Calculated results with some random noise added

At the approximate HSE06 level, the Ta_Hf-H_i complex in monoclinic HfO2 shows a (2+/0) charge transition level below the CBM of 1.66 eV.
At the approximate HSE06 level, the Be_Si-Ga_Si complex in 4H-SiC in P6_3mc, #186 shows a pairing energy ((Be_Si-Ga_Si) (q = -2) from Be_Si (q = -1) + Ga_Si (q = -1), > 0 is attractive) of -0.05 eV.
At the approximate HSE06 level, the Al_Zr-Si_Zr complex in monoclinic ZrO2 in P2_1/c, #14 shows a pairing energy (neutral pair from neutral constituents, > 0 is attractive) of 0.98 eV.
According to approximate HSE06, the C_O-F_O complex in α-Al2O3 in R-3c, #167 has a pairing energy ((C_O-F_O) (q = 0) from C_O (q = -1) + F_O (q = +1), > 0 is attractive) of 0.92 eV.